Task: estimate the ML-r²SCAN result for ZrCo4P2 (P42/mnm).
Answer: estimated VBM–CBM gap 0.00 eV

Task: estimate the ML-r²SCAN+rVV10 result for Ag₅AlCl₈ (No. 139).
Answer: effective mass of electrons 0.37 m₀